Estimates, from a fitted model

Columns: ML-estimated band gap [electronvolts]; ML-estimated ΔH_f [eV/atom]; ML-estimated coefficient of thermal conductivity [W/(m K)]; ML-estimated volume per atom [Å³]
Ag2CdGeO4 is 1.90 -1.1 1.5 14.60
BaCuSbSe2.85Te0.15 is 1.38 -0.9 0.52 27.4
Eu8Y8GeS22 is 1.84 -2.3 1.6 24.3
Cl2I8Pt2Zn is 1.27 -0.39 0.8 35.4
Cd0.8417Zn0.0935Bi0.0682Se0.9966 is 1.66 -0.68 1.8 27.8
Sc3Au9Se2O24 is 2.36 -1.0 4.7 12.86
LaAl3Bi4O12 is 3.49 -2.4 1.5 13.17
KGaS2 is 3.65 -1.3 2.8 24.9
SrLi2GeSe4 is 2.54 -1.3 1.5 23.9
Na2VSi4SeN7 is 2.39 -1.1 5.6 12.74
Ga2Se1.78Te1.22 is 1.78 -0.67 2.0 28.2
NiC2P0.5As1.5 is 1.12 0.40 10 16.93
AgHoTe2 is 1.21 -1.0 0.9 29.1
Nb2Cd4P6C3O30 is 4.09 -2.2 2.1 13.31
Cu2ClBr (space group F-43m) is 3.06 -0.62 0.68 21.5
FeNb0.75Ta0.25S4 is 0.78 -0.9 4.6 18.64
Ba2.9Sr0.1In2P4O16 is 3.92 -2.8 1.9 13.90
SbMo5.82Ti0.18Cl15 is 1.62 -1.1 1.7 23.8
LiBBa3Cl4.97F0.03 is 2.40 -2.3 0.9 27.4
Al3LiS5 is 4.25 -1.4 2.7 19.01
CCaCsFS3 is 4.08 -1.6 1.0 24.6
KNbSnO5 is 3.61 -2.4 2.2 15.02
TlCo(Te2O5)2 is 2.93 -1.1 1.2 15.71
NaYbPd6S8 is 0.59 -0.75 2.1 17.85